Q: What does ML-r2SCAN+rVV10 give for Cu(001) on SrO(001) (rock salt structure) (remark: this method failed a lab check)?
A: The work of interfacial separation per unit area is 0.91 J/m².

Task: estimate the ML-r2SCAN+rVV10 result for Si₀.₇₇Mg₀.₁₂P₀.₁₁O₁.₉₃₅ glass (remark: a learned potential made the glass).
Answer: Young's modulus of elasticity 66 GPa